Surrogate-model predictions

3C-SiC, F_i defect adjacent to one Mg atom in place of a host Si atom / ML-HSE06 / binding energy associated with Mg_Si(-2) + F_i(-1) → Mg_Si–F_i(-3) -0.51 eV
hexagonal BN, carbon replacing a nitrogen atom next to magnesium replacing a boron atom / ML-HSE06 (remark: shallow levels aren't counted) / (+1/0) level measured from the valence band maximum 1.04 eV
Hf0.5Zr0.5O2 in hafnia's polar orthorhombic form, with Hf and Zr in alternate (001) planes, Ca_Hf-Ga_Zr pair / ML-HSE06 / fixed-charge binding energy for Ca_Hf(0) + Ga_Zr(+1) → Ca_Hf–Ga_Zr(+1) 1.15 eV
monoclinic ZrO2, Li_i defect in the first coordination shell of substitutional Ga on the Zr site / ML-predicted HSE06 (remark: shallow levels aren't counted) / 0/-2 thermodynamic level (from VBM) 5.13 eV
monoclinic HfO2, Cd_Hf-Mn_Hf pair / ML-estimated HSE06 (remark: shallow levels aren't counted) / transition level above valence band (-1/-2) 1.69 eV
wurtzite AlN, complex of substitutional Fe on the Al sublattice and an extra, interstitial Ni atom / surrogate HSE06 / charge-conserving binding energy for Fe_Al(0) + Ni_i(0) → Fe_Al–Ni_i(0) 0.69 eV
rutile GeO2, interstitial H atom [-1] / ML-estimated r2SCAN / migration energy 0.66 eV
zinc-blende ZnS (F-43m), complex of a fluorine interstitial and interstitial hydrogen / ML-HSE06 / fixed-charge binding energy (q = -2) -0.26 eV
hexagonal GaN, In atom occupying a Ga site next to a Cl_i interstitial / surrogate HSE06 (remark: shallow levels aren't counted) / transition level above valence band (0/-1) 2.47 eV
θ-Al2O3, Ga on Al's site next to Na on Al's site / surrogate HSE06 (remark: shallow levels aren't counted) / ε(+1/0) measured down from the conduction band edge 6.16 eV
wurtzite ZnO (P63mc), Zn_i defect immediately neighbouring the C_O substitutional defect / estimated HSE06 / Fermi-level-dependent binding energy at the valence band's top -1.67 eV
wurtzite BeO, Re on Be's site next to a vacancy of O / estimated HSE06 (remark: shallow levels aren't counted) / transition level above valence band (+1/0) 5.76 eV